Neural-network predictions for materials that may not exist (not first-principles results)

According to ML-r2SCAN+rVV10 with HSE06 band edges, BiOBr monolayer supported on Tl(10-10) (remark: this method failed a lab check) has a Schottky barrier to the conduction band of -0.48 eV. At the ML-r2SCAN+rVV10 with HSE06 band edges level, the Bi2Te3(0001)/Ge(110) interface, coincidence cell 2 shows a barrier height for holes going from the film to the substrate of -0.78 eV. At the ML-HSE06 hybrid DFT level, an As dopant on a Ge site in GeTe2 (Fdd2, #43) (remark: further charges may be stable) shows a (0/−) thermodynamic transition level above the valence band edge of 0.85 eV. At the ML-r2SCAN+rVV10 level, Ti2AlN(0001)/SrTiO3(100) (remark: this method failed a lab check) shows an ideal work of separation of 3.12 J/m^2. According to ML-r2SCAN with HSE06 band edges, a F self-interstitial in AlCaF5 (P2_12_12_1, #19) (remark: further charges may be stable) has a (+/0) thermodynamic transition level above the valence band edge of 1.25 eV. At the ML-r2SCAN meta-GGA level, Sm18Si4As17 (P3m1, #156) shows an unscreened plasma frequency of 1.98 eV. At the ML-DD-RSH-CAM level, a vacancy on the S sublattice in H26S30ClF (Cc, #9) (remark: further charges may be stable) shows a (0/−) thermodynamic transition level above the valence band edge of 3.81 eV. According to ML-r2SCAN meta-GGA, one nitrogen and one oxygen atom with their lattice sites swapped in La8CO4N3 (R-3m, #166) (charge: 0) has an energy cost of swapping two nearby atoms of -0.11 eV.